Approximate values: calculated results with some random noise added.

Entry for C migration by the interstitial mechanism in Ga2O3 (C2/m, β-phase, charge 0): approximate DFT-HSE06 migration barrier along [0 1 0] = about 1.46 eV.
If you need the energy on the As site in the fourth atomic layer of GaAs relative to the main interface site for substitutional P on the As site at the Al0.25Ga0.75As/GaAs(001) interface (2D concentration of 1.56×10¹⁴ atoms per cm²), approximate DFT-r2SCAN gives about 0.06 eV.
In this work, the segregation energy per defect for the Σ13(510) boundary of Mo with O segregated to both interstitial position 1 and the spacious substitutional site at the approximate r²SCAN (VASP, on a learned potential's structure, cutoff ev: 450, mesh ang: 32, semicore: True) level is about -1.95 eV.
The lowest energy found at a separation of 4.16 Å relative to the nearest-neighbor pair (charge state +2) that approximate DFT-r2SCAN assigns to the (F(O)–Si(Sc)) defect complex in cubic scandium sesquioxide (Ia-3, No. 206) is about 0.55 eV.
Approximate DFT-r2SCAN predicts the interfacial segregation energy relative to bulk Al0.25Ga0.75N for F as an interstitial at the interface of Al0.25Ga0.75N on GaN(0001) (0.95×10¹⁴ per cm²) to be about -0.11 eV.
